ML estimates for materials that may not exist (not calculations).

With ML-r²SCAN+rVV10 with HSE06 band edges, we obtain for Rh(111)/Y2SiO5(001) an electron injection barrier of 3.71 eV.
With ML-r²SCAN+rVV10 with HSE06 band edges, we obtain for NiAl(110) on BeO(11−20) (wurtzite structure) an electron injection barrier of 4.97 eV.
With ML-r²SCAN+rVV10 with HSE06 band edges, we obtain for Ag(001)/BeO(10−10) an electron injection barrier of 5.08 eV.
With ML-r²SCAN+rVV10 with HSE06 band edges, we obtain for In(101) on Bi2O3(010) (bismite structure) an electron injection barrier of 0.99 eV.
With ML-r²SCAN+rVV10 with HSE06 band edges, we obtain for Al(001)/SrO-terminated SrTiO3(001) an electron injection barrier of 0.09 eV.
Calculations on Os(0001)/CaF2(111) with ML-r²SCAN+rVV10 with HSE06 band edges yield an electron injection barrier of 4.11 eV.
Calculations on RuAl(110)/Sb2O3(100) with ML-r²SCAN+rVV10 with HSE06 band edges yield an electron injection barrier of 1.22 eV.
With ML-r²SCAN+rVV10 with HSE06 band edges, we obtain for Cr(110)/B2O3(01−11) an electron injection barrier of 3.23 eV.
Calculations on Ti(0001)/Ta2O5(110) with ML-r²SCAN+rVV10 with HSE06 band edges yield an electron injection barrier of 0.58 eV.
With ML-r²SCAN+rVV10 with HSE06 band edges, we obtain for Pb(001)/BaO(001) an electron injection barrier of 1.45 eV.
Calculations on Cu3Au(111)/NaCl(110) with ML-r²SCAN+rVV10 with HSE06 band edges yield an electron injection barrier of 2.94 eV.
Calculations on Ni(111)/MgWO4(010) with ML-r²SCAN+rVV10 with HSE06 band edges yield an electron injection barrier of 0.80 eV.
With ML-r²SCAN+rVV10 with HSE06 band edges, we obtain for Fe(110) on NaCl(001) (rock salt structure) an electron injection barrier of 2.46 eV.
With ML-r²SCAN+rVV10 with HSE06 band edges, we obtain for In(101)/Ti-terminated PbTiO3(100) an electron injection barrier of 0.61 eV.
With ML-r²SCAN+rVV10 with HSE06 band edges, we obtain for Cd(0001)/LaOCl(001) an electron injection barrier of 1.41 eV.
Calculations on Ir(001)/NaCl(001) with ML-r²SCAN+rVV10 with HSE06 band edges yield an electron injection barrier of 3.17 eV.
With ML-r²SCAN+rVV10 with HSE06 band edges, we obtain for In(101) on LiCl(001) (rock salt structure) an electron injection barrier of 3.65 eV.
Calculations on Tl(0001)/zinc blende-structured SiC(110) with ML-r²SCAN+rVV10 with HSE06 band edges yield an electron injection barrier of 0.57 eV.
With ML-r²SCAN+rVV10 with HSE06 band edges, we obtain for Ti(0001)/Ta2O5(111) an electron injection barrier of 0.57 eV.
Calculations on Mo(110)/4H-structured SiC(11−20) with ML-r²SCAN+rVV10 with HSE06 band edges yield an electron injection barrier of 1.40 eV.
With ML-r²SCAN+rVV10 with HSE06 band edges, we obtain for Cu3Au(111) on ZnGa2O4(001) (spinel structure) an electron injection barrier of 1.29 eV.
With ML-r²SCAN+rVV10 with HSE06 band edges, we obtain for Pd(111)/Na2O(110) an electron injection barrier of 1.42 eV.
Calculations on V(110)/BaO-terminated BaSnO3(001) with ML-r²SCAN+rVV10 with HSE06 band edges yield an electron injection barrier of -0.74 eV.
Calculations on TiN(001)/AlF3(01−12) with ML-r²SCAN+rVV10 with HSE06 band edges yield an electron injection barrier of 1.53 eV.